Estimates from a network trained on simulations (not simulated directly):

ZrS [P-6m2], (0001) slab by ML-DFT-r2SCAN → work function 4.98 eV
Sr5EuSb4 [C2/m] by ML-DFT-HSE06 → estimated band gap 0.37 eV
tetragonal Mn3Ga(001) on orthorhombic InBr(010) by ML-r²SCAN+rVV10 (remark: this method failed a lab check) → work per unit area to separate the interface into two free surfaces 1.01 J/m^2
GdYFeAlO6 [P-1] by ML-DFT-HSE06 → ε_s 22.0
CaBi2O4 [C2/c], substitutional La on the Ca site, in the growth environment that most promotes this defect by ML-r²SCAN with HSE06 band edges (remark: further charges may be stable) → defect formation energy at mid-gap -0.40 eV
ZrCuAu2 [Pmmn] by ML-DFT-r2SCAN → rigidity modulus 41.5 GPa
ErGa3/InAlP2(110) interface by ML-DFT-r2SCAN → interface energy 0.17 J/m^2
Ti7WIn24 [P4/mmm] by ML-DFT-r2SCAN → estimated band gap 0.00 eV
ZrS3 monolayer/AuIn2(111) interface by ML-r²SCAN+rVV10 → work of adhesion W_adh for rigid separation 0.45 J/m^2
a-SiO2/a-HfO2 (oxide layer: 75% Ac + 25% V) by ML-DFT-r2SCAN (remark: a learned potential made the glass; this method failed a lab check; the HfO2 is largely crystalline) → shift in threshold voltage -0.511 V
hexagonal Pd2Si(11-21) on tetragonal La2O2Te(102) by ML-r²SCAN+rVV10 with HSE06 band edges (remark: this method failed a lab check) → n-type barrier height 1.87 eV
a-Ga32Se53Te15 by ML-r²SCAN with HSE06's shift (remark: a learned potential made the glass; this method failed a lab check) → estimated Tauc gap 1.29 eV
RhSn/GaN(000-1) interface by ML-r²SCAN with HSE06 band edges (remark: this method failed a lab check) → n-type barrier height 1.66 eV
I41/a CaZnF4(001) on Pmc21 ScAlN2(010) [wurtzite (10-10)] by ML-r²SCAN+rVV10 with HSE06 band edges → ΔE_v (CaZnF4 relative to ScAlN2) -4.25 eV
a-SiO2-MgO-ZrO2-SrO (20 mol% MgO, 14 mol% ZrO2 and 12 mol% SrO, balance SiO2) by ML-r²SCAN+rVV10 (remark: a learned potential made the glass) → energy of formation from the elements -3.13 eV/atom
Pd2Si/F-terminated diamond(001) interface by ML-DFT-r2SCAN → interface energy -2.88 J/m^2
Ba(110) on Si-ended Mo3Si(110) (A15 structure) by ML-r²SCAN+rVV10 (remark: this method failed a lab check) → reversible work per unit area to separate the interface into two free surfaces 1.90 J/m^2
interface between Pt(111) and B-terminated VB2(0001) by ML-r²SCAN+rVV10 (remark: this method failed a lab check) → reversible work per unit area to separate the interface into two free surfaces 3.83 J/m^2
a-Al0.79Hf0.21OxNy (N/(N+O) = 0.08) by ML-DFT-r2SCAN (remark: a learned potential made the glass) → low-frequency dielectric constant 11.1
CaCuAg2Al2 [Cmmm] by ML-DFT-r2SCAN → Drude plasma energy ħΩ_p 5.63 eV
Sc23Fe12Rh9Au2 [P-62m] by ML-DFT-r2SCAN → B_0 104 GPa
NaGe [P21/c] by ML-HSE06 with spin-orbit coupling where it matters, over all directions → average electron effective mass 0.36 m_0
a-Zr0.7La0.3OxNy (N/(N+O) = 0.12) by ML-r²SCAN with HSE06's shift (remark: a learned potential made the glass; this method failed a lab check) → estimated Tauc gap 3.88 eV
Be2B6O11 [P-1], O(i) migration, ion charge: 2, path: the easiest by ML-HSE06 on a learned potential's paths → migration energy ΔE_m 0.68 eV
amorphous Ti68Ta14Al12Si6 oxynitride with 11% N by ML-r²SCAN with HSE06's shift (remark: a learned potential made the glass; this method failed a lab check) → estimated Tauc gap 3.71 eV
Bi5InS9 [P-1], vacancy on the S sublattice, in the growth environment that most promotes this defect by ML-r²SCAN with HSE06 band edges (remark: further charges may be stable) → defect formation energy at mid-gap 0.05 eV
cubic La(100) on PbFCl-type LaSF(001) by ML-r²SCAN+rVV10 with HSE06 band edges (remark: this method failed a lab check) → n-type barrier height -0.35 eV
MoSe2 monolayer covered by amorphous Pt0.8Sc0.2O1.9 by ML-r²SCAN with hybrid band edges (remark: a learned potential made the glass; this method failed a lab check) → conduction band offset (CBO, Pt0.8Sc0.2O1.9 relative to MoSe2) 0.45 eV
Y6Pd5Pt [Cmmm], (110) slab by an ML model of the study of adsorption in HSE06+D4 (starting from r²SCAN's structures) → H adsorption energy (HSE06+D4) -0.75 eV
UNi2Pt2 [I4/mmm], (103) slab by ML-DFT-r2SCAN → surface energy γ 1.67 J/m^2
GdCoRu [Imma] by ML-DFT-r2SCAN → bulk resistivity at room temperature 35.9 μΩ-cm
Y2Zr3 [Cmcm], (010) surface by ML-DFT-r2SCAN → surface energy γ 0.89 J/m^2